Q: What does ML-HSE06 give for interstitial N in Mg3MoN4 [P1] (remark: further charges may be stable)?
A: The (+/0) level relative to the valence band maximum is 1.2 eV.

Task: estimate the ML-HSE06 result for Cd vacancy in MgCdSn2P4 [I-4] (remark: further charges may be stable).
Answer: (+/0) level relative to the valence band maximum 0.7 eV

Task: estimate the ML-r2SCAN with HSE06 band edges result for a carbon-on-oxygen substitution (C$_\text{O}$) in polar orthorhombic ZrO$_2$ (remark: further charges may be stable).
Answer: (+/0) level relative to the valence band maximum 2.9 eV

Q: What does ML-r2SCAN+rVV10 with HSE06 band edges give for a silicon-on-gallium substitution (Si$_\text{Ga}$) in Ga$_4$CdSb$_4$S [I$\bar{4}$, #82] (remark: further charges may be stable)?
A: The (+/0) level relative to the valence band maximum is 0.8 eV.

Task: estimate the ML-r2SCAN with HSE06 band edges result for the fluorine self-interstitial (F$_\text{i}$) in AgLuFr$_2$F$_6$ [Fm$\bar{3}$m, #225] (remark: further charges may be stable).
Answer: (+/0) level relative to the valence band maximum 0.6 eV

Q: What does ML-r2SCAN with HSE06 band edges give for Fe on Mo's site in Bi14MoO24 [P1] (remark: further charges may be stable)?
A: The (+/0) level relative to the valence band maximum is 0.7 eV.

Task: estimate the ML-r2SCAN with HSE06 band edges result for a chlorine-on-oxygen substitution (Cl$_\text{O}$) in K$_3$SbO$_3$ [I$\bar{4}$3m, #217] (remark: further charges may be stable).
Answer: (+/0) level relative to the valence band maximum 1.9 eV

Q: What does ML-HSE06 give for Mg vacancy in BaMg3O4 [P21/m] (remark: further charges may be stable)?
A: The (+/0) level relative to the valence band maximum is 0.5 eV.

Q: What does ML-HSE06 give for a lanthanum-on-tin substitution (La$_\text{Sn}$) in Sn$_3$TiO$_8$ [Immm, #71] (remark: further charges may be stable)?
A: The (+/0) level relative to the valence band maximum is 0.2 eV.

Q: What does ML-r2SCAN with HSE06 band edges give for an aluminum-on-zinc substitution (Al$_\text{Zn}$) in ZnS [R3m, #160] (remark: further charges may be stable)?
A: The (+/0) level relative to the valence band maximum is 3.4 eV.

Task: estimate the ML-r2SCAN+rVV10 with HSE06 band edges result for P on Se's site in P4Se4 [P-1] (remark: further charges may be stable).
Answer: (+/0) level relative to the valence band maximum 0.5 eV

Q: What does ML-r2SCAN with HSE06 band edges give for a selenium-on-phosphorus substitution (Se$_\text{P}$) in NaP [P2$_1$2$_1$2$_1$, #19] (remark: further charges may be stable)?
A: The (+/0) level relative to the valence band maximum is 0.7 eV.